Rough figures, taken from calculations and perturbed at random.

Approximate DFT (r2SCAN) puts the unrelaxed work of separation for AgRe on amorphous HfO2 (remark: a learned potential made the glass) at 0.57 J m⁻².
For substitutional In on Si site 1 (4 Ti and 3 Si neighbors) in layer 1 of the a-Ti0.50Si0.50/Si interface (sample 3), approximate r2SCAN (VASP, relaxed, spin orbit: False) gives the electron Schottky barrier shift ΔφBn as 0.07 eV.
Note on the In0.4375Al0.375Ga0.1875As/GaAsSb (Sb fraction 0.5625) heterojunction on InP(001): conduction band offset of GaAs0.4375Sb0.5625 with respect to In0.4375Al0.375Ga0.1875As with approximate HSE06 + SOC is about 0.25 eV.
The activation energy of diffusion for Si migration by the vacancy mechanism in Co (P63/mmc, hcp, on Co's site, paired with a vacancy of Co), according to approximate DFT (r2SCAN), is about 2.11 eV.
We report the approximate r2SCAN+rVV10 interface separation energy for tetragonal Si3Ge(112) [diamond structure (110)] with an antifluorite potassium telluride (110) overlayer as 1.0 J m⁻².
In approximate DFT (r2SCAN), the metastable (−/2−) charge transition level above the VBM associated with Sn on In's site next to a vacancy of In in bixbyite In2O3 (Ia-3) is 1.3 eV.
The value we adopt for the approximate r2SCAN+rVV10 with HSE06 band edges valence band offset of BaTe2 with respect to AlInAs2 of the tetragonal barium ditelluride (101)/tetragonal AlInAs2(100) [zincblende (110)] interface is 0.26 eV.
Within the approximate hybrid DFT (HSE06) approximation, the (−/2−) charge transition level above the VBM for a complex of a vacant O site and a vacant Mg site (Va_O–Va_Mg) in periclase (MgO) takes the value 4.98 eV.
Next is a complex of a vacant As site and a Si dopant on an Al site (Va_As–Si_Al) in zinc-blende AlAs (remark: Si_Al–v_As can rearrange into a lower defect), where approximate hybrid DFT (HSE06) puts the association energy (isolated defects minus complex) for neutral defects at 1.04 eV.
